CsK3Na2As2 in P3m1, trigonal, interstitial Na diffusion, ion charge: 2, path: the easiest by ML-r2SCAN on a learned potential's paths => migration barrier 0.30 eV
PdRh in R3, rhombohedral, migration of the Rh vacancy, path: the easiest by ML-r2SCAN on a learned potential's paths => migration barrier 1.49 eV
LiAcW2O8 in P-1, Ac migration by the vacancy mechanism, charge: 2, path: the easiest by ML-r2SCAN on a learned potential's paths => migration barrier 2.33 eV
SrNb2O6 in C2221, O migration by the vacancy mechanism, charge: -2, path: the easiest by ML-r2SCAN on a learned potential's paths => migration barrier 0.89 eV